Estimates, from a fitted model

For each compound: ML-estimated bandgap [electron volts]; ML-estimated enthalpy of formation [eV atom⁻¹]
GaHPdBr2Cl2, 3.03, -0.9
In0.55Ga0.45P, 1.89, -0.42
Bi2Fe4S9, 0.61, -0.47
Rb0.7Tl0.3Er2AsS7, 2.27, -1.3
AlCuHO4, 1.93, -1.8
Mg0.45Cd2.55Sb2, 0.28, -0.16
Zn3(PSe4)2, 2.23, -0.46
La2Mn2S2O3, 1.74, -2.6